Estimates, from a fitted model

For each compound: ML-estimated atomic volume Ω [Å³]; ML-estimated linear thermal expansion coefficient [10⁻⁶/K]; ML-estimated melting point [K]
TiO2F6 = 13.67, 28, 333
TbCoGe$_2$ = 17.57, 13, 1599
Li3O = 10.28, 30, 1125
Ni$_5$P$_5$Sr$_4$ (Cmcm) = 18.94, 14, 1508
Rb$_3$Nb$_2$I$_9$ = 40.0, 33, 900
SrNi6P2 = 13.46, 14, 1464
K$_3$As$_7$ = 31.5, 33, 811
SmLa = 35.0, 10, 1257